Crystal, Symmetry, System, Functional, Result
Ti3Nb13, P4/mmm, -, ML-r2SCAN meta-GGA, bulk modulus 158 GPa
HgZn2Te3, Cc, "(010) facet, from the bulk band edges", ML-HSE06 hybrid DFT, ionization potential 5.5 eV